ML-r²SCAN+rVV10 and r²SCAN gives YPSe3 in P-1 a total intensity of the IR-active modes of 1206 km/mol.
ML-r²SCAN+rVV10 and r²SCAN gives orthorhombic Tb<sub>3</sub>Be<sub>2</sub>In<sub>5</sub>S<sub>14</sub> in Pnnm, orthorhombic a total intensity of the IR-active modes of 10696 km/mol.